Machine-learning estimates, not calculations

Crystal & Functional & Remark & Separation work [J/m^2] \\
\hline
Ta$_3$Al$_2$C(100)/TaNi$_2$(001) interface & ML-r2SCAN+rVV10 & - & 5.28 \\
Cu(100)/ZrH$_2$(101) interface & ML-r2SCAN+rVV10 & - & 2.51 \\
K$_2$S$_3$(010)/BaGeF$_6$(10-10) interface & ML-r2SCAN+rVV10 & - & 0.5 \\
Fm-3m Au(100) on Fm-3m CsF(110) & ML-r2SCAN+rVV10 & this method failed a lab check: work of separation & 0.41 \\
Ga$_2$Se$_3$(010)/Cu$_2$SiSe$_3$(010) interface & ML-r2SCAN+rVV10 & - & 1.08 \\
hexagonal GaN(10-10)/Na$_3$Sb(10-10) interface & ML-r2SCAN+rVV10 & - & 0.92 \\
Zr$_3$AlN(021)/CoSi$_2$(111) interface & ML-r2SCAN+rVV10 & - & 3.77 \\
BaPd(111)/β-Co(111) interface & ML-r2SCAN+rVV10 & - & 2.08 \\
TiSi$_2$(010) [Fddd]/YH$_2$(111) interface & ML-r2SCAN+rVV10 & - & 1.83 \\
P63/mmc LiO(10-12) on F-43m GaP(110) & ML-r2SCAN+rVV10 & - & 1.13 \\
CoGe(001)/BaCeO$_3$(001) interface & ML-r2SCAN+rVV10 & this method failed a lab check: work of separation & 1.73 \\
CaZrO$_3$(010)/ScF$_3$(100) interface & ML-r2SCAN+rVV10 & - & 1.3 \\